The (110) surface of Rb2Hf(AsO4)2 (P21/c) was studied in ML-r2SCAN+rVV10, where its surface energy γ equals 0.66 J/m². InAlAs (In fraction 0.8125)/AlAsSb (Sb fraction 0.75), pseudomorphic on GaAs(001) was studied in ML-HSE06 with spin–orbit coupling (remark: this method failed a lab check), where its valence-band offset (In0.8125Al0.1875As minus AlAs0.25Sb0.75) equals -0.35 eV. Within ML-DD-RSH-CAM, an Al-on-Y substitution (Al_Y) in orthorhombic YB3O6 (Ibam, no. 72) (remark: further charges may be stable) is found to have a trap level E_t − E_v (1+/0) of 1.95 eV. O on Se's site in BaSe (Fm-3m) was studied in ML-r2SCAN+rVV10 with HSE06 band edges (remark: further charges may be stable), where its trap level E_t − E_v (1+/0) equals 0.21 eV. Within ML-r2SCAN, a dilute Au solute in In (Fm-3m) is found to have an enthalpy of solution from the pure element of 0.00 eV. TaC deposited on ZnSe(001) was studied in ML-r2SCAN, where its interfacial energy γ equals 0.91 J/m². the PdSi(111)/Cu(001) interface was studied in ML-r2SCAN+rVV10 (remark: this method failed a lab check), where its separation work equals 2.92 J/m². a-SiO2-Nb2O5 (25 mol% Nb2O5, balance SiO2) was studied in ML-r2SCAN+rVV10 (remark: a learned potential made the glass), where its ΔE_f equals -2.90 eV atom⁻¹. hexagonal ZnCo3S8 (zinc cobalt sulfide) (P63/mmc, no. 194) was studied in ML-r2SCAN, where its ΔE_f equals -0.38 eV atom⁻¹. a-S77In11Sn7Te5 was studied in ML-r2SCAN with HSE06's shift (remark: a learned potential made the glass; this method failed a lab check), where its predicted Tauc band gap equals 1.37 eV. Within ML-r2SCAN, Ti5Si3 deposited on AlP(110) is found to have an interfacial energy γ of 0.81 J/m². Within ML-HSE06, rhombohedral LiSnF3 (lithium tin fluoride) (R3m, no. 160) is found to have a predicted band gap of 5.11 eV.